Surrogate-model predictions for real and hypothetical materials

With ML-DFT (r2SCAN), we obtain for the Rh impurity in Cu at T = 850 K a segregation free energy at grain boundaries (ΔF_seg) of -0.13 eV.

Calculations on the Al impurity in Pt at T = 450 K with ML-DFT (r2SCAN) yield a segregation free energy at grain boundaries (ΔF_seg) of -0.04 eV.

With ML-DFT (r2SCAN), we obtain for Rh in Pd at 850 K a segregation free energy at grain boundaries (ΔF_seg) of -0.11 eV.

With ML-DFT (r2SCAN), we obtain for B in hcp Co at 750 K a segregation free energy at grain boundaries (ΔF_seg) of -1.28 eV.

With ML-DFT (r2SCAN), we obtain for Na in Rh at 700 K a segregation free energy at grain boundaries (ΔF_seg) of -0.73 eV.

With ML-DFT (r2SCAN), we obtain for the Cl impurity in Al at T = 600 K a segregation free energy at grain boundaries (ΔF_seg) of -1.41 eV.

With ML-DFT (r2SCAN), we obtain for Sn in Ru at 600 K a segregation free energy at grain boundaries (ΔF_seg) of -0.70 eV.

With ML-DFT (r2SCAN), we obtain for the Fe impurity in Mo at T = 600 K a segregation free energy at grain boundaries (ΔF_seg) of -0.63 eV.

With ML-DFT (r2SCAN), we obtain for Mg in Ni at 450 K a segregation free energy at grain boundaries (ΔF_seg) of -0.59 eV.

Calculations on the Ti impurity in Ta at T = 600 K with ML-DFT (r2SCAN) yield a segregation free energy at grain boundaries (ΔF_seg) of -0.41 eV.

Calculations on Y in Al at 750 K with ML-DFT (r2SCAN) yield a segregation free energy at grain boundaries (ΔF_seg) of -0.91 eV.

Calculations on the P impurity in Ru at T = 550 K with ML-DFT (r2SCAN) yield a segregation free energy at grain boundaries (ΔF_seg) of -1.42 eV.

With ML-DFT (r2SCAN), we obtain for Mo in Al at 650 K a segregation free energy at grain boundaries (ΔF_seg) of -0.34 eV.

Calculations on the N impurity in HCP Co at T = 850 K with ML-DFT (r2SCAN) yield a segregation free energy at grain boundaries (ΔF_seg) of -0.49 eV.

With ML-DFT (r2SCAN), we obtain for the Ti impurity in Co at T = 600 K a segregation free energy at grain boundaries (ΔF_seg) of -0.36 eV.

Calculations on I in Pt at 650 K with ML-DFT (r2SCAN) yield a segregation free energy at grain boundaries (ΔF_seg) of -1.01 eV.

Calculations on the K impurity in HCP Co at T = 900 K with ML-DFT (r2SCAN) yield a segregation free energy at grain boundaries (ΔF_seg) of -1.71 eV.

With ML-DFT (r2SCAN), we obtain for Ge in hcp Co at 500 K a segregation free energy at grain boundaries (ΔF_seg) of -0.29 eV.

Calculations on the Sn impurity in Al at T = 900 K with ML-DFT (r2SCAN) yield a segregation free energy at grain boundaries (ΔF_seg) of -0.64 eV.

With ML-DFT (r2SCAN), we obtain for the O impurity in Co at T = 400 K a segregation free energy at grain boundaries (ΔF_seg) of -1.06 eV.

With ML-DFT (r2SCAN), we obtain for the Sn impurity in Co at T = 750 K a segregation free energy at grain boundaries (ΔF_seg) of -0.64 eV.

Calculations on the Y impurity in Cu at T = 700 K with ML-DFT (r2SCAN) yield a segregation free energy at grain boundaries (ΔF_seg) of -1.42 eV.

Calculations on the Re impurity in Cu at T = 750 K with ML-DFT (r2SCAN) yield a segregation free energy at grain boundaries (ΔF_seg) of -0.26 eV.

With ML-DFT (r2SCAN), we obtain for the Mn impurity in Pd at T = 600 K a segregation free energy at grain boundaries (ΔF_seg) of -0.01 eV.

With ML-DFT (r2SCAN), we obtain for the B impurity in Co at T = 450 K a segregation free energy at grain boundaries (ΔF_seg) of -1.48 eV.

With ML-DFT (r2SCAN), we obtain for the I impurity in Mo at T = 500 K a segregation free energy at grain boundaries (ΔF_seg) of -1.76 eV.

Calculations on In in Rh at 600 K with ML-DFT (r2SCAN) yield a segregation free energy at grain boundaries (ΔF_seg) of -0.53 eV.

With ML-DFT (r2SCAN), we obtain for In in Rh at 550 K a segregation free energy at grain boundaries (ΔF_seg) of -0.54 eV.

With ML-DFT (r2SCAN), we obtain for the Sr impurity in Ni at T = 750 K a segregation free energy at grain boundaries (ΔF_seg) of -2.17 eV.

With ML-DFT (r2SCAN), we obtain for Ru in Mo at 550 K a segregation free energy at grain boundaries (ΔF_seg) of -0.96 eV.

Calculations on the Pd impurity in Ta at T = 750 K with ML-DFT (r2SCAN) yield a segregation free energy at grain boundaries (ΔF_seg) of -0.52 eV.

With ML-DFT (r2SCAN), we obtain for the F impurity in Ti at T = 750 K a segregation free energy at grain boundaries (ΔF_seg) of -0.16 eV.